Formula & Theory & Remark & εs \\
\hline
a-HfO$_2$–ZnO (60 mol% HfO$_2$, 40 mol% ZnO) & ML-DFT (r2SCAN) & a learned potential made the glass & 17.7 \\